Surrogate-model predictions

cubic Y2O3 in Ia-3, Mg on Y's site next to interstitial Na
functional: estimated HSE06
binding energy (positive if they attract) (Fermi level at the conduction band's bottom): 0.33 eV

polar orthorhombic HfO2 in Pca21, #29, silver hopping between interstitial positions, q=+2
functional: surrogate r2SCAN
migration barrier: 1.78 eV

Si in Fd-3m, Be migration by the vacancy mechanism, diamond-cubic, on Si's site, paired with a vacancy of Si, charge -1
functional: surrogate r2SCAN
migration barrier: 1.67 eV

wurtzite GaN in P63mc, #186, Cu_{i}–C_{Ga} pair
functional: ML-estimated HSE06
remark: shallow levels aren't counted
transition level above valence band (+2/0): 2.13 eV

monoclinic ZrO2 in P21/c, #14, In_{Zr}–Ga_{Zr} pair
functional: ML-HSE06
binding energy (positive if they attract) (Ga_Zr(+1) + In_Zr(0) → Ga_Zr–In_Zr(+1)): 1.3 eV

4H-SiC in P63mc, #186, carbon-vacancy-assisted migration of carbon-site tin, q=-2
functional: ML-estimated HSE06
migration barrier: 4.6 eV

alpha-Al2O3, Re_{Al}–Cd_{Al} pair
functional: surrogate HSE06
binding energy (positive if they attract) (Cd_Al(-1) + Re_Al(+2) → Cd_Al–Re_Al(+1)): 1.05 eV

low quartz (SiO2), Li_{i}–As_{Si} pair
functional: ML-HSE06
remark: shallow levels aren't counted
transition level below conduction band (+2/+1): 4.95 eV

zincblende ZnS in F-43m, #216, W_{Zn}–F_{S} pair
functional: estimated HSE06
remark: shallow levels aren't counted
transition level above valence band (+2/+1): 1.34 eV

beta-Si3N4, Mg_{Si}–C_{N} pair
functional: ML-estimated HSE06
binding energy (positive if they attract) (C_N(+1) + Mg_Si(-1) → C_N–Mg_Si(0)): 1.28 eV

diamond (C), Si_{C}–Au_{C} pair
functional: ML-HSE06
binding energy (positive if they attract) (between neutral defects): 1.1 eV

ZB GaAs, Ta_{Ga}–Na_{Ga} pair
functional: surrogate HSE06
remark: shallow levels aren't counted
transition level above valence band (0/-1): 1.13 eV